# Output of a DFT surrogate for materials that may not exist

crystal, space group, method, predicted energy band gap [eV]
Ni6Fe3S8, R3m, ML-r²SCAN, 0.0
CaNiZr3C2O3, R3m, ML-r²SCAN, 0.0
Bi2SeF4, P1, ML-r²SCAN+rVV10, 2.4
Zr7Bi2Ru2AlO2, Imm2, ML-r²SCAN, 0.0
CsRbPbSi, I41/a, ML-r²SCAN+rVV10, 1.0
Ba2Zn9Cu10Au3, Immm, ML-r²SCAN, 0.0
AmCu3Ni6Bi2Se9, P-31m, ML-r²SCAN, 0.0
Sc6Zn4Co9Pd3Pt4, C222, ML-r²SCAN, 0.0
CsCr3F9, Cmcm, ML-r²SCAN+U, 0.0
Mg4Ga24Fe2Cu3, Cm, ML-r²SCAN, 0.0
BaSrGaSbO6, P-1, ML-r²SCAN, 1.9
Ba2NiIr, R3m, ML-r²SCAN+rVV10, 0.0